# Values estimated by a neural network (not calculations)

We ran ML-r2SCAN with HSE06 band edges on Te on As's site in Bi3AsTe6 in Pm (remark: further charges may be stable) and found that its transition level above valence band (+1/0) is 0.56 eV. When the manganese–phosphorus anti-site defect pair in CaMn3O(PO4)3 in P2_1/m (charge: 0) is calculated with ML-DFT (r2SCAN), the energy to exchange two nearby atoms is 2.95 eV.